A fitted model's guesses for known or invented materials (not first-principles results):

IrSbTe₄ [P2₁/m] by ML-DFT-r2SCAN → transverse wave speed cT 1.59 km/s
BiY₇O₁₂ [I2₁2₁2₁] by ML-DFT-r2SCAN → transverse wave speed cT 3.26 km/s
Sr₂Ni₃PtGe₄ [P4̄m2] by ML-DFT-r2SCAN → transverse wave speed cT 2.33 km/s
Si₂Hg₂C₇SeBr₁₆ [P2₁/c] by ML-r²SCAN+rVV10 → transverse wave speed cT 1.200 km/s
CaIn₂SnO₆ [R3] by ML-DFT-r2SCAN → transverse wave speed cT 3.25 km/s
ordered K₂Hf₀.₂₅Zr₀.₇₅Cu₃F₁₂ [P2₁/m] by ML-DFT-r2SCAN → transverse wave speed cT 2.40 km/s
Ca2TlPb2I3Cl6 [C2] by ML-r²SCAN+rVV10 → transverse wave speed cT 1.32 km/s
BaRh₂B₁₈ [P4/mmm] by ML-DFT-r2SCAN → transverse wave speed cT 5.49 km/s
Sc₂Pt₂Cu [Immm] by ML-DFT-r2SCAN → transverse wave speed cT 1.97 km/s
ScRh₃As [I4mm] by ML-DFT-r2SCAN → transverse wave speed cT 2.51 km/s
Mg₄As₂O [I4/mmm] by ML-DFT-r2SCAN → transverse wave speed cT 3.88 km/s
YCu₆Ag₆ [Immm] by ML-DFT-r2SCAN → transverse wave speed cT 1.96 km/s